Values estimated by a neural network (not calculations).

When the Zn0.0625Mg0.9375S0.0625Se0.9375/Zn0.25Cd0.1875Mg0.5625Se heterojunction, strained to InP (001) is calculated with ML-HSE06 with spin–orbit coupling (remark: this method failed a lab check), the valence-band offset (Zn0.0625Mg0.9375S0.0625Se0.9375 minus Zn0.25Cd0.1875Mg0.5625Se) is -0.38 eV.
When triclinic Ca2Ce4Eu3Lu6Po20 in #1 is calculated with ML-hybrid DFT (HSE06), the estimated bandgap energy is 1.05 eV.
When the RuAl/CdS(000-1) interface is calculated with ML-DFT (r2SCAN), the interfacial energy is 0.67 J/m2.
When trigonal BaMgRu2O8 in #147 is calculated with ML-DFT (r2SCAN), the effective mass of holes is 16.0 m0.
We ran ML-r2SCAN+rVV10 with HSE06 band edges on a P interstitial (P_i) in trigonal Li2BaCaP2 in #164 (remark: further charges may be stable) and found that its ε(0/+1) − Ev is 0.55 eV.
When Ta3Al2C(110) [P4132]/BAs(110) [F-43m] is calculated with ML-r2SCAN+rVV10 with HSE06 band edges (remark: this method failed a lab check), the φBn is 1.31 eV.
When Li2AgAlP2 in Ibam is calculated with ML-r2SCAN+rVV10, the shear modulus G is 38.1 GPa.
We ran ML-DFT (r2SCAN) on a single titanium impurity atom in tetragonal Sn in #141 and found that its solution energy referenced to the solute's elemental chemical potential is 0.63 eV.
When an As monovacancy (V_As) in monoclinic Mg2Sn2As3P in #5 is calculated with ML-hybrid DFT (HSE06) (remark: further charges may be stable), the ε(0/+1) − Ev is 0.60 eV.
We ran ML-hybrid DFT (HSE06) on the (20-1) face of monoclinic KCaAsTe3 in #14 (from the bulk band edges) and found that its E_vac − E_VBM is 4.66 eV.
When orthorhombic K2Pd3S4 in #70 (temperature: 300) is calculated with ML-DFT (r2SCAN), the isotope-pure κph at T = 300 K, averaged over directions (BTE, r2SCAN) is 1.48 W/mK.
We ran ML-DFT (r2SCAN) on orthorhombic Sr3VFe2SiAs in #38 and found that its bulk modulus B is 43.5 GPa.
When the (021) face of orthorhombic Ta2Pt4Al3 in #64 is calculated with ML-DFT (r2SCAN), the E_vac − EF is 4.63 eV.
When Ba3Mg2Ti3CdTe12 in Cmc21 is calculated with ML-r2SCAN+rVV10, the heat of formation is -1.16 eV atom⁻¹.
When Ag at an interstitial site (Ag_i) in monoclinic As2O3 in #14 (in the growth environment that most promotes this defect) is calculated with ML-r2SCAN+rVV10 with HSE06 band edges (remark: further charges may be stable), the defect formation energy E^f for a mid-gap Fermi level is 1.61 eV.
We ran ML-hybrid DFT (HSE06) on tetragonal KRb2Mg12Sb9 in #123 and found that its optical dielectric constant is 7.76.